# Estimates from a network trained on simulations for real and hypothetical materials (not first-principles results)

| formula | space group | method | result |
|---|---|---|---|
| Tl6Na3F2 | P4/mbm | ML-r2SCAN+rVV10 | electronic DOS g(E_F) 0.21 per eV per atom |
| SrTaGeB | Pm-3m | ML-r2SCAN+rVV10 | color coordinate L* 73 |
| Y3PaAs4 | Cmmm | ML-r2SCAN meta-GGA | formation energy per atom including spin-orbit coupling -1.7 eV per atom |
| PaFe2Al | Amm2 | ML-r2SCAN meta-GGA | density 9 g/cc |
| YMg11Pt | C2/m | ML-r2SCAN meta-GGA | product of resistivity and electron mean free path along the most favourable axis 14 ×10⁻¹⁶ Ω m² |
| Zr9V2Re4P2 | R-3m | ML-r2SCAN meta-GGA | magnitude of the spin polarisation P at the Fermi energy 1 % |
| Sr2Ca9Mg3In9 | P-6m2 | ML-r2SCAN meta-GGA | interband imaginary permittivity ε″ at 0.75 eV 40 |
| SrY5 | P4/mmm | ML-r2SCAN meta-GGA | Pugh's ratio B/G 1.5 |